In place of calculations or measurements, all entries below give a machine-learned model's estimate of what the named method would yield. Some random noise has been added.

With exchange and correlation described by surrogate r2SCAN, the impurity-modified work of separation for the Ga(010)/SiC(11-20) (4H structure) junction incorporating 1/4 ML of Mn (remark: not checked against measurements) is 1.63 J/m2.
Result for the Pd(001)-on-ZnO(10-10) (wurtzite structure) interface carrying Cl at 1/4 monolayer coverage (remark: this method failed a lab check: a work of adhesion's change between two substrates), surrogate r2SCAN+rVV10 level, relaxed work of adhesion: 0.8 J/m².
What does surrogate r2SCAN give for the relaxed work of adhesion of the interface between Co(0001) and Al-ended 211 MAX-type V2AlC(0001) containing 8.0 atoms/nm² of Mg (remark: not checked against measurements)? 1.5 J/m2.
Result for the interface between Pt(001) and RuO2(110) (rutile structure) containing 7.1 atoms/nm² of O (remark: not checked against measurements), surrogate r2SCAN level, interfacial work of separation: 1.21 J/m².
